# Predictions of a model fitted to DFT for materials that may not exist (not first-principles results)

[ML-r2SCAN+rVV10 with HSE06 band edges] platinum disulfide (R-3m), N-for-S substitution (remark: further charges may be stable): trap level E_t − E_v (0/-) = 1.43 eV
[ML-DFT-r2SCAN] Li3Sc3TiS8 (R-3m) (remark: without LO-TO splitting): maximum zone-center phonon frequency (no LO-TO splitting) = 366 cm⁻¹
[ML-DFT-r2SCAN] Ba11(CN2)2N6 (P42/mnm): formation energy per atom = -0.74 eV per atom
[ML-r2SCAN+rVV10] (132) As3 Cu1 surface (Cmmm): work function Φ = 4.73 eV
[ML-r2SCAN on a learned potential's paths] Ba2 Ga1 Ge2 Pt4 Zn1 (P1), Ge(i) diffusion, path: the easiest: E_mig = 0.41 eV
[ML-r2SCAN+rVV10] Br9 Cs3 Np2 (R-3c): predicted band gap = 1.95 eV
[ML-r2SCAN+rVV10] Cl2 Dy1 La1 O2 (P21/m): effective mass of a hole (m*_h) = 2.39 mₑ
[ML-DFT-r2SCAN] N1 O3 Si2 Zr6 (C2/m): predicted band gap = 0.00 eV
[ML-DFT-r2SCAN] Al1 Au3 Ca6 (P21/m): plasma frequency = 2.03 eV
[ML-r2SCAN+rVV10 with HSE06 band edges] Pd(111) on a 4H-type SiC(11−20) substrate: φ_Bn = 1.77 eV
[ML-DFT-r2SCAN] Ag2 Hg3 In2 Mg6 O1 Te12 (P1), temperature: 300: mean κ_lat at room temperature with no phonon–isotope scattering (r2SCAN phonon BTE) = 0.70 W/m·K
[ML-DD-RSH-CAM with spin-orbit coupling] Ca1 La4 O8 Pb1 (C2/c): predicted band gap = 4.34 eV